Rough figures, taken from calculations and perturbed at random

Formula; Space group; Case; Functional; Remark; Result
diamond-cubic Ge; Fd-3m; N on Ge's site; approximate HSE06; -; acceptor level (0/-) above Ev 0.46 eV
alpha-aluminum(III) oxide; R-3c; complex formed by a La-for-Al substitution and interstitial O (La_Al–O_i); approximate HSE06; -; double donor level (2+/+) above Ev 0.48 eV
monoclinic hafnium(IV) oxide; P21/c; complex formed by a C-for-O substitution and interstitial F (C_O–F_i); approximate HSE06; "C_O–F_i(+3) can rearrange into a lower defect; C_O–F_i can rearrange into a lower defect; F_i can rearrange into a lower defect"; complex binding energy (positive = bound) for C_O[4+] + F_i[-] ⇌ (C_O-F_i)[3+] 2.51 eV
wurtzite aluminium nitride; P63mc; complex formed by a C-for-N substitution and a Li-for-Al substitution (C_N–Li_Al); approximate HSE06; C_N–Li_Al can rearrange into a lower defect; complex binding energy (positive = bound) for C_N[0] + Li_Al[-] ⇌ (C_N-Li_Al)[-] 1.66 eV